Within ML-r²SCAN, melt-quenched amorphous Sc2O3-doped SiO2 (8.1 mol% Sc2O3) (remark: a learned potential made the glass) is found to have a formation energy of -3.00 eV/atom.

A Pt-on-Sr antisite in Sr4PtTi2O10 (Cmce) was studied in ML-HSE06 (remark: further charges may be stable), where its transition level above valence band (+1/0) equals 1.01 eV.